# Approximate values from a learned model for real and hypothetical materials (not calculations)

crystal, functional, remark, hole barrier from the first layer into the second [eV]
"ZnTe/Al0.75In0.25Sb interface, pseudomorphic on CdSe0.625Te0.375(110)", ML-HSE06 with spin–orbit coupling, this method failed a lab check, -0.5
"Ge0.25Si0.75/Ge0.4375Si0.5625 interface, pseudomorphic on GaAs0.625Sb0.375(001)", ML-HSE06 with spin–orbit coupling, this method failed a lab check, -0.1
In0.25Al0.4375Ga0.3125N/Mg0.25Cd0.0625Zn0.6875O on ZnO(0001), ML-HSE06 with spin–orbit coupling, this method failed a lab check, 0.1
"Ga0.0625In0.9375As/In0.25Al0.6875Ga0.0625As interface, pseudomorphic on InP(001)", ML-HSE06 with spin–orbit coupling, this method failed a lab check, 0.4
"GaSb/Al0.5In0.5As interface, pseudomorphic on AlAs0.25Sb0.75(001)", ML-HSE06 with spin–orbit coupling, this method failed a lab check, 0.8
"Ga0.8125In0.1875N/Zn0.8125Mg0.1875O interface, pseudomorphic on Cd0.0625Mg0.9375O(10−10)", ML-HSE06 with spin–orbit coupling, this method failed a lab check, 0.3
"Ga0.9375In0.0625As/Ga0.3125In0.6875P interface, pseudomorphic on GaP0.5Sb0.5(001)", ML-HSE06 with spin–orbit coupling, this method failed a lab check, 0.5
"In0.875Al0.125As0.8125Sb0.1875/In0.0625Al0.25Ga0.6875Sb interface, pseudomorphic on GaSb(001)", ML-HSE06 with spin–orbit coupling, this method failed a lab check, -0.4